Estimates, from a fitted model

Columns: ML-estimated static dielectric constant; ML-estimated mean atomic volume [Å³ per atom]; ML-estimated Debye temperature θ_D [kelvin]; ML-estimated incompressibility [GPa]; ML-estimated heat of formation [eV/atom]
Sr3YTa3O12 = 28.5 13.6 414 130 -3.40
Ba9Ce2Ti12O36 = 161 12.8 436 121 -3.47
In6SiTe4PbO24 = 19.5 12.5 390 148 -1.69
Zr0.55Ti0.45PbO3 [P4mm] = 290 13.7 306 94 -2.61
ZrTa2CuS8 = 30.7 19.9 264 55 -1.16
YHfTaO6 = 22.6 12.3 459 169 -3.62
Ca3Cu2O5 = 14.0 12.4 505 115 -2.29
SrFe2Rh2O7 = 16.3 11.6 419 154 -1.69
LaBa2TaO6 = 39.7 16.1 322 130 -3.41
Ba2EuTa0.95Nb0.05Ce0.018O6.036 = 36.5 15.4 359 131 -3.44
RbCrO2 = 10.4 13.1 461 129 -2.09
CdCoF5 = 6.8 13.5 310 46.7 -2.22
LiAlC = 13.8 10.1 960 118 -0.37
Sr2Mg0.97Zn0.03WO6 = 19.0 12.4 445 141 -3.00
ErTiNbS6 = 38.4 20 299 57 -1.52
Cl3N = 3.88 25 160 6.8 0.09
PF3 = 5.1 17.5 160 5.1 -2.43
CsAl3 = 21.6 28 263 32.6 -0.10
CuRuO3 [No. 55] = 19.3 10.2 424 189 -0.98
Fe2.7522Co0.0278Al0.11O4 = 21.2 10.2 561 197 -1.75
RbBiH2O3 = 14.3 15.1 208 24.7 -1.29
Mg4CN4 = 9.5 12.6 547 92 -0.81
EuInO3 [No. 167] = 19.4 13.3 402 163 -2.71
Ca2MgGe2O7 = 12.8 13.6 375 90 -2.73